MoTl gate on amorphous HfSiO$_4$ / ML-r2SCAN meta-GGA (remark: a learned potential made the glass) / unrelaxed work of separation 0.3 J/m²
Tl$_3$Ti gate on amorphous Al$_2$O$_3$ / ML-r2SCAN meta-GGA (remark: a learned potential made the glass) / unrelaxed work of separation 0.6 J/m²
Fe$_3$Si gate on amorphous HfSiO$_4$, with 2 O/nm² at the interface / ML-r2SCAN meta-GGA (remark: a learned potential made the glass) / unrelaxed work of separation 1.4 J/m²
crystalline ZrC gate on amorphous ZrO$_2$, with 2 O/nm² at the interface / ML-r2SCAN meta-GGA (remark: a learned potential made the glass) / unrelaxed work of separation 4.1 J/m²
Nb$_3$Sc gate on amorphous ZrO$_2$ / ML-r2SCAN meta-GGA (remark: a learned potential made the glass) / unrelaxed work of separation 4.1 J/m²
FeNi gate on amorphous ZrO$_2$ / ML-r2SCAN meta-GGA (remark: a learned potential made the glass) / unrelaxed work of separation 2.0 J/m²
Tc$_3$Lu gate on amorphous HfO$_2$ / ML-r2SCAN meta-GGA (remark: a learned potential made the glass) / unrelaxed work of separation 3.4 J/m²
Al$_3$Si gate on amorphous ZrO$_2$ / ML-r2SCAN meta-GGA (remark: a learned potential made the glass) / unrelaxed work of separation 2.3 J/m²
largely disordered PtTi on amorphous HfO2 / ML-r2SCAN meta-GGA (remark: a learned potential made the glass) / unrelaxed work of separation 4.0 J/m²
Sb$_3$Si gate on amorphous Al$_2$O$_3$, with 7 O/nm² at the interface / ML-r2SCAN meta-GGA (remark: a learned potential made the glass) / unrelaxed work of separation 2.0 J/m²
crystalline Nb$_3$HfC$_4$ gate on amorphous ZrO$_2$, with 2 O/nm² at the interface / ML-r2SCAN meta-GGA (remark: a learned potential made the glass) / unrelaxed work of separation 3.9 J/m²
crystalline V$_3$Sn gate on amorphous SiO$_2$ / ML-r2SCAN meta-GGA (remark: a learned potential made the glass) / unrelaxed work of separation 1.0 J/m²
V3Ir on amorphous HfO2 with 4.5 O/nm² between them / ML-r2SCAN meta-GGA (remark: a learned potential made the glass) / unrelaxed work of separation 3.6 J/m²
Co3Au on amorphous HfO2 / ML-r2SCAN meta-GGA (remark: a learned potential made the glass) / unrelaxed work of separation 1.1 J/m²
Ir$_3$W gate on amorphous ZrO$_2$, with 2 O/nm² at the interface / ML-r2SCAN meta-GGA (remark: a learned potential made the glass) / unrelaxed work of separation 2.7 J/m²
crystalline AgIr gate on amorphous ZrO$_2$ / ML-r2SCAN meta-GGA (remark: a learned potential made the glass) / unrelaxed work of separation 1.1 J/m²